Al16GeSi7Se8 (space group P3m1) by ML-r²SCAN => predicted VBM–CBM gap 1.02 eV
Cd(XeF2)(BF4)2 (space group P21/c) by ML-r2SCAN+rVV10 => predicted VBM–CBM gap 3.70 eV
Be10Zn4GaC4N5 (space group P-4m2) by ML-r²SCAN => predicted VBM–CBM gap 1.38 eV
ScPd2Ir2 (space group I4/mmm) by ML-r²SCAN => predicted VBM–CBM gap 0.00 eV
TaNI (space group R-3m) by ML-r2SCAN+rVV10 => predicted VBM–CBM gap 0.00 eV
NiIr2AlFe (space group P4/mmm) by ML-r²SCAN => predicted VBM–CBM gap 0.00 eV
Ga2Te5 (space group Cmc21) by ML-r2SCAN+rVV10 => predicted VBM–CBM gap 0.94 eV
Ca3Ag3Sn (space group C2/m) by ML-r²SCAN => predicted VBM–CBM gap 0.00 eV
CuHg2Se3 (space group Imm2) by ML-r2SCAN+rVV10 => predicted VBM–CBM gap 0.00 eV
LaMg4Os (space group Pmma) by ML-r²SCAN => predicted VBM–CBM gap 0.00 eV
Ca2CrIr3P4 (space group P-4m2) by ML-r²SCAN => predicted VBM–CBM gap 0.00 eV
V5N4 (space group I4/mmm) by ML-r²SCAN => predicted VBM–CBM gap 0.00 eV